Within ML-r²SCAN, Mg3CoIn4 in No. 139 is found to have a R at λ = 450 nm of 71.8 %. La2Ag3SbO7 in No. 5 was studied in ML-r2SCAN shifted to the HSE06 gap, where its η_max of an ideal 0.5 μm thick solar cell (direct transitions only) equals 3.8 %.